non-crystalline As32Pb13Sb11Se44; ML-r2SCAN (remark: a learned potential made the glass); static dielectric constant ε0 21.8